Fddd BaAu2P4(001) on I-42d ZnGeAs2(110)
functional: ML-r2SCAN+rVV10 with HSE06 band edges
E_v(BaAu2P4) - E_v(ZnGeAs2): -0.2 eV

RhTe2 in C2/m, neutral Rh vacancy, Rh-rich
functional: ML-r2SCAN
E_form: 1.9 eV

CsPt9AgGeSb2 in Amm2, no. 38, (111) slab
functional: ML-r2SCAN
E_vac − E_F: 4.0 eV

BaYGe2 in Pmmn, (021) surface
functional: ML-LDA
E_vac − E_F: 3.0 eV

Mg10ZrScAu8 in P4/nmm
functional: ML-r2SCAN
Drude plasma energy ħΩ_p: 4.9 eV

TiFeB in P-62m, no. 189, (10-12) slab
functional: an ML model of the study of adsorption in HSE06 (starting from r2SCAN's structures)
O adsorption energy (HSE06): -2.6 eV

RhSn2/AlGaN2(10-10) metal-semiconductor junction
functional: ML-r2SCAN with HSE06 band edges
remark: this method failed a lab check
Φ_Bn: 2.1 eV

NbZnAlSi in Imm2, no. 44
functional: ML-r2SCAN
formation energy from the elements: -0.3 eV/atom

BaUS3 in Pnma, no. 62, (102) slab, from the bulk band edges
functional: ML-r2SCAN+rVV10
IP: 4.5 eV

Fm-3m BaSe(100) grown on Ia-3d Y3Al5O12(100)
functional: ML-r2SCAN+rVV10 with HSE06 band edges
E_v(BaSe) - E_v(Y3Al5O12): 2.5 eV

non-crystalline Si0.42Hf0.29Pb0.29O1.244N0.311
functional: ML-r2SCAN+rVV10
remark: a learned potential made the glass
E-modulus: 81 GPa

K2Nb3NO11 in P1, no. 1
functional: ML-r2SCAN
bulk modulus B: 73 GPa